Estimates for ideal, clean interfaces

| Crystal | Theory | Remark | Result |
|---|---|---|---|
| P4/nmm PbClF (001) deposited on Fm-3m K2Te (111) | surrogate r2SCAN+rVV10 | - | work of separation (WoS) 0.19 J/m² |
| P63mc CdS(10-10) on P42/ncm AuBr(001) | surrogate r2SCAN+rVV10 | - | work of separation (WoS) 0.24 J/m² |
| P4/mmm CuAu (001) deposited on I-42d MgGeAs2 (001) | surrogate r2SCAN+rVV10 | this method failed a lab check: work of separation | work of separation (WoS) 2.2 J/m² |
| RuAl (110)/rutile-type SnO2 (110) interface | surrogate r2SCAN+rVV10 | this method failed a lab check: a work of adhesion's change between two substrates | interfacial cleavage energy 2.32 J/m² |
| Fm-3m Fe3Si(110) on Fd-3m ZnAl2O4(110) | surrogate r2SCAN+rVV10 | this method failed a lab check: work of separation | work of separation (WoS) 1.94 J/m² |
| C2/m Ni3Sn4(001) on Fm-3m CaTe(100) | surrogate r2SCAN+rVV10 | this method failed a lab check: work of separation | work of separation (WoS) 0.67 J/m² |
| Fm-3m K2PtCl6 (111) deposited on R-3m CuInO2 (01-12) | surrogate r2SCAN+rVV10 | - | work of separation (WoS) 0.71 J/m² |
| P63/mmc Tm (0001) deposited on P-3m1 Ti2O (01-11) | surrogate r2SCAN+rVV10 | - | work of separation (WoS) 2.71 J/m² |
| CoAl (110)/scheelite-type CaWO4 (001) interface | surrogate r2SCAN+rVV10 | this method failed a lab check: a work of adhesion's change between two substrates | interfacial cleavage energy 0.64 J/m² |
| R-3m CuAlO2 (01-12) deposited on Fm-3m GeTe (110) | surrogate r2SCAN+rVV10 | - | work of separation (WoS) 0.62 J/m² |
| Pm-3m Ca3BiN (110) deposited on Pm-3m Ca3SnO (110) | surrogate r2SCAN+rVV10 | - | work of separation (WoS) 2.24 J/m² |
| Cmcm YGe (010) deposited on P63/mmc RhTe (10-11) | surrogate r2SCAN+rVV10 | - | work of separation (WoS) 2.24 J/m² |
| P63/mmc Tc (10-11) deposited on P63/mmc Tb (10-10) | surrogate r2SCAN+rVV10 | - | work of separation (WoS) 3.91 J/m² |
| F-43m CdS (110) deposited on Ibam SiSe2 (010) | surrogate r2SCAN+rVV10 | - | work of separation (WoS) 0.19 J/m² |
| I4/mmm TiAl3 (001) deposited on Pm-3m LaPd3 (100) | surrogate r2SCAN+rVV10 | - | work of separation (WoS) 4.46 J/m² |
| Pm-3n Mo3Ga (111) deposited on P-3m1 Zr5Te6 (10-10) | surrogate r2SCAN+rVV10 | - | work of separation (WoS) 2.71 J/m² |
| P63/mmc Be (10-10) deposited on P63mc InN (0001)A | surrogate r2SCAN+rVV10 | this method failed a lab check: work of separation | work of separation (WoS) 3.12 J/m² |
| Pnma Pt2Ge3(001) on I4/m Nb21S8(100) | surrogate r2SCAN+rVV10 | - | work of separation (WoS) 3.05 J/m² |
| Fd-3m NdMg2 (111) deposited on Pm-3m TbHg (111) | surrogate r2SCAN+rVV10 | - | work of separation (WoS) 2.25 J/m² |
| Fm-3m ErAs (100) deposited on Pm-3m Ti3InN (100) | surrogate r2SCAN+rVV10 | - | work of separation (WoS) 2.86 J/m² |
| P4/nmm BaHfN2 (001) deposited on R-3m KErS2 (10-14) | surrogate r2SCAN+rVV10 | - | work of separation (WoS) 1 J/m² |
| Pnma NiSi (001) deposited on Pmc21 ScAlN2 (010) [wurtzite (10-10)] | surrogate r2SCAN+rVV10 | this method failed a lab check: work of separation | work of separation (WoS) 3.75 J/m² |
| P6/mmm LaCu2 (0001) deposited on P-6m2 WC (11-20) | surrogate r2SCAN+rVV10 | - | work of separation (WoS) 3.36 J/m² |
| P63/mmc Nb2GaC (0001) deposited on Fm-3m Al (111) | surrogate r2SCAN+rVV10 | - | work of separation (WoS) 3.83 J/m² |